SrF2(111) [Fm-3m]/BN(0001) [P6_3/mmc] interface | ML-r²SCAN+rVV10 with HSE06 band edges | VBO (film − the substrate): -2.73 eV